ML-HSE06 + SOC gives the interface of In<sub>0.5</sub>Ga<sub>0.5</sub>Sb with AlSb on AlAs<sub>0.25</sub>Sb<sub>0.75</sub>(001) (remark: this method failed a lab check) a band offset CBM(AlSb) − CBM(In<sub>0.5</sub>Ga<sub>0.5</sub>Sb) of 0.41 eV.
ML-r²SCAN+rVV10 with HSE06 band edges gives N on O's site in C22H18O8 (P-1) (remark: further charges may be stable) an E(0/-) - E<sub>VBM</sub> of 2.32 eV.
an ML model of a dielectric-dependent hybrid + SOC gives K0.5Ag0.5NbO3/KNb0.75Sb0.25O3 on CaTiO3(001) (remark: this method failed a lab check) a band offset CBM(KNb<sub>0.75</sub>Sb<sub>0.25</sub>O<sub>3</sub>) − CBM(K<sub>0.5</sub>Ag<sub>0.5</sub>NbO<sub>3</sub>) of 0.04 eV.
ML-r²SCAN+rVV10 predicts that 46.8SnO<sub>2</sub>-36.3ZnO-17Ga<sub>2</sub>O<sub>3</sub> glass (mol%) (remark: a learned potential made the glass) has an elastic modulus of 118 GPa.
ML-r²SCAN+rVV10 with HSE06 band edges gives a Re (0001) coating on ThO<sub>2</sub> (110) (fluorite type) an electron injection barrier of 2.77 eV.
ML-r2SCAN gives the Ni<sub>2</sub>C (01-15) surface (R-3m) a vacuum work function of 5.03 eV.
ML-r2SCAN predicts that CdZrN<sub>2</sub> (P2/c) has an E<sub>form</sub> of -0.93 eV/atom.
ML-r2SCAN gives Li<sub>2</sub>Nb<sub>3</sub>O<sub>3</sub> (Amm2) a predicted band-gap energy of 0.00 eV.